Machine-learning estimates, not calculations

ML-r²SCAN+rVV10 predicts that Pt(111) on top of CaWO4(112) (scheelite type) (remark: this method failed a lab check: a work of adhesion's change between two substrates) has a reversible work per unit area to separate the interface into two free surfaces of 0.75 J/m2.
ML-r²SCAN+rVV10 predicts that Pb(001) on VN(001) (rock salt structure) (remark: this method has passed no lab check, and failed one on pairs that react) has a reversible work per unit area to separate the interface into two free surfaces of 0.82 J/m2.
ML-r²SCAN+rVV10 gives tetragonal AlInAs2(100) [zincblende (110)] covered by cubic BaSnO3(110) a work per unit area to separate the interface into two free surfaces of 1.94 J/m2.
ML-r²SCAN+rVV10 gives hexagonal Ni3N(0001) covered by cubic CoGa(111) a work per unit area to separate the interface into two free surfaces of 4 J/m2.
ML-r²SCAN+rVV10 gives tetragonal W5Si3(101) covered by WC-type ZrTe(10-11) a work per unit area to separate the interface into two free surfaces of 3.02 J/m2.
ML-r²SCAN+rVV10 gives La(111) on Sc2Si2O7(110) (thortveitite structure) (remark: this method failed a lab check: a work of adhesion's change between two substrates) a reversible work per unit area to separate the interface into two free surfaces of 1.25 J/m2.
ML-r²SCAN+rVV10 predicts that hexagonal WSe2(0001) covered by hexagonal TaSi2(0001) (remark: this method failed a lab check: work of separation) has a work per unit area to separate the interface into two free surfaces of 0.62 J/m2.
ML-r²SCAN+rVV10 predicts that β-In2S3(001) covered by pyrochlore Bi2Ir2O7(100) (remark: this method failed a lab check: work of separation) has a work per unit area to separate the interface into two free surfaces of 0.86 J/m2.